A neutral N vacancy in Ba2InN (Pnma) was studied in ML-r²SCAN, where its change of the net moment by a vacancy equals -0.001 μB. Within ML-r²SCAN, Ca2ZrSi8O20 (I422) (at 300 K) is found to have a median free path (heat carriers) of 1.87 nm. A neutral vacant sulfur site in LiRaYS3 (Cmcm) was studied in ML-r²SCAN, where its change of the net moment by a vacancy equals 0.008 μB. Ni6CoO8 (Fm-3m) was studied in ML-r²SCAN+U, where its net moment equals 0.017 μB per atom. Sr3Ca6La5Au3 (C2/m) was studied in ML-r²SCAN, where its sunlight absorbed by an opaque piece equals 36.5 %. ScSeAl4 (Cmcm) was studied in ML-r²SCAN, where its width of hyperbolic range equals 0.000 eV. Y4SrSe2 (Cmcm) was studied in ML-r²SCAN+rVV10, where its cohesive energy equals 4.71 eV/atom. Within ML-r²SCAN, LaGa(BO3)2 (R-3) (at 300 K) is found to have a frequency below which heat is carried (50%) of 74.0 cm-1. Li6InSb (P4/mmm) was studied in ML-r²SCAN, where its resistivity times mean free path along best axis equals 17.2 ×10⁻¹⁶ Ω m². Within ML-r²SCAN, BaSr2Zn2Sn2 (Immm) is found to have an interband ε2 (0.75 eV) of 10.6. Within ML-r²SCAN, PIn5Pd (P4/mmm) is found to have an interband ε2 (1 eV) of 47.1. a tetragonal CaMoO4 (101)/cubic GaAs (111)A heterostructure, lattice match 3 was studied in ML-r²SCAN+rVV10 with HSE06 band edges, where its conduction offset (film less substrate) equals -0.47 eV. Within ML-r²SCAN, CuCo2Te4 (C2/m) is found to have a permittivity at 633 nm (ε1) of 0.0. Ag3InTiTe4 (P-43m) was studied in ML-r²SCAN+rVV10, where its hole density of states mass equals 2.56 m_e. Within ML-r²SCAN, CeNi2H6 (Cmmm) is found to have a size of the spin polarisation at Fermi level of 0.2 %. NiPt(CO3)2 (R-3) was studied in ML-r²SCAN+U, where its vibrational free energy (200 K) equals 99.2 meV/atom.